Source of all values: a machine-learned model estimating the named method's output, not calculations or measurements. Some random noise has been added.

Estimated HSE06 binding energy Eb (neutral defects, energy released on pairing) for the Zn_i-Hf_Ge complex in zincblende Si0.5Ge0.5 (#216, ordered mixed crystal): 1.42 eV.
Estimated HSE06 puts the binding energy for neutral defects (positive if bound) for interstitial N next to interstitial Ru in diamond-cubic Ge (Fd-3m) at 1.9 eV.
We report the estimated HSE06 capture energy (drop in energy on adding one neutral interstitial to the neutral cluster) for a cluster of two Al substituted next to a vacancy in diamond-cubic Ge (Fd-3m) with interstitial Pt attached as 4.32 eV.
In the case of the Fe_i defect held at a vacancy with one As on neighbouring lattice sites in diamond cubic Si (Fd-3m), the attachment energy (one extra neutral interstitial joining a neutral cluster, positive if bound) from estimated HSE06 is 3.67 eV.
For reference, the estimated HSE06 vacancy-dopant cluster binding energy (amount by which the neutral cluster lies below all its isolated neutral parts) for a vacancy with two P and one As on neighbouring lattice sites in germanium is 4.5 eV.
The value we adopt for the estimated HSE06 complex binding energy (neutral defects, positive = bound) of a complex of substitutional Sb and substitutional vanadium in diamond-cubic germanium (Fd-3m) is 0.8 eV.
Evaluating the binding energy (positive if they attract) (between neutral defects) for the Co-B pair (Co_i–B_Si) in zinc-blende Si0.5Ge0.5 (an ordered alloy) with estimated HSE06 gives 0.83 eV.
We report the estimated HSE06 binding energy (positive if they attract) (between neutral defects) for interstitial N next to interstitial Ru in zinc-blende SiGe (F-43m, an ordered alloy) as about 1.4 eV.
Modelling the defect in diamond cubic Si made by adding an interstitial Au atom to the Sn2V complex with estimated HSE06, one finds that the sequential binding energy (energy with which the preformed neutral cluster holds one further neutral interstitial) is 4.0 eV.
Turning to In on Si's site next to Zn on Si's site in diamond cubic Si (Fd-3m), the estimated HSE06 binding energy (positive means attraction) for neutral pair from neutral constituents amounts to 0.74 eV.
The estimated HSE06 result for the association energy (energy cost of separating the pair) for neutral defects of substitutional aluminum next to substitutional molybdenum in Si is about 0.0 eV.
The estimated HSE06 value of the binding energy of the complex (neutral defects, energy released on pairing) for C on Ge's site next to interstitial Ru in zinc-blende SiGe (F-43m, an ordered alloy) is 0.8 eV.
As for the Cr(Ge)–Niᵢ complex in diamond-cubic germanium (Fd-3m), the association energy (isolated defects minus complex) for neutral pair from neutral constituents with estimated HSE06 comes out at about 1.30 eV.
With exchange and correlation described by estimated HSE06, the binding energy (positive if they attract) (between neutral defects) for a pair made of a substitutional Zr atom and a substitutional Se atom in diamond cubic Si is 1.45 eV.
When one Pt atom in an interstitial position attached to a vacancy with three In on neighbouring lattice sites in diamond-cubic Ge (Fd-3m) is treated with estimated HSE06, the attachment energy (one extra neutral interstitial joining a neutral cluster, positive if bound) is about 2.1 eV.
